These calculated values have been blurred a little, so none is exact.

At the approximate r²SCAN level, the upper limit on E_mig for 3D diffusion for Zn interstitial migration in hexagonal La2O3 (charge state 0) is 1.5 eV.
The approximate r²SCAN value of the upper-bound migration barrier for 2D percolation within the (1 0 0) plane for Ar interstitial migration in θ-Al2O3 (charge state 0) is about 2.97 eV.
In approximate r²SCAN, the upper-bound migration barrier for 2D percolation within the (0 1 0) plane associated with Sb interstitial migration in ordered ferroelectric ZrHfO4 (charge state -1) (remark: In r2SCAN a form with the displaced host atom further from the guest, or the host further rearranged, lies up to 0.4 eV below the lowest compact form) is about 1.27 eV.
For Sb migration by the interstitial mechanism in Al2O3 (C2/m, θ-phase, charge +5), the approximate r²SCAN upper limit on E_mig for 3D diffusion is about 3.28 eV.
The table lists the approximate r²SCAN upper limit on E_mig for 3D diffusion for Cl interstitial migration in tetragonal ZrO2 (charge state -1) (remark: The r2SCAN search in the smaller supercell gave a path whose top lies 0.7 eV above this path's highest saddle in that same cell; With this defect the whole of the smaller supercell can distort from the tetragonal structure, and fall in r2SCAN by 1.8 eV; The lowest form's or the saddle's largest moves, in the smaller cell and then in HSE06, add up to over 0.8 Å, so HSE06's value is less sure) as 1.90 eV.
The approximate r²SCAN value of the upper limit on E_mig for 3D diffusion for Ag migration by the interstitial mechanism in TiO2 (P42/mnm, rutile, charge +1) is 1.01 eV.
With exchange and correlation described by approximate r²SCAN, the upper limit on E_mig for 3D diffusion for diffusion of the In(Ge)-V(Ge) complex in rutile GeO2 (charge state -5) (remark: The guest and the vacancy have formal charges of one sign, so they may repel, and be kept together only by the definition) is 3.16 eV.
